{"formula": "vanadium disilicide/Ga2AsP (110) interface", "xc": "ML-r2SCAN meta-GGA", "interface energy [J/m²]": 1.60}
{"formula": "ScGa2/Cd2SeTe (110) interface", "xc": "ML-r2SCAN meta-GGA", "interface energy [J/m²]": 0.22}
{"formula": "HfAl3 on SiGe(110)", "xc": "ML-r2SCAN meta-GGA", "interface energy [J/m²]": 1.09}
{"formula": "holmium/c-BN (001) interface", "xc": "ML-r2SCAN meta-GGA", "interface energy [J/m²]": 0.82}
{"formula": "YPb2/cadmium selenide (0001) interface", "xc": "ML-r2SCAN meta-GGA", "interface energy [J/m²]": -1.11}
{"formula": "vanadium diboride/SiGe (100) interface", "xc": "ML-r2SCAN meta-GGA", "interface energy [J/m²]": 1.77}
{"formula": "NbNi3/silicon (100) interface, with Sc segregation", "xc": "ML-r2SCAN meta-GGA", "interface energy [J/m²]": -0.13}
{"formula": "Cu on Ge(001)", "xc": "ML-r2SCAN meta-GGA", "interface energy [J/m²]": 1.04}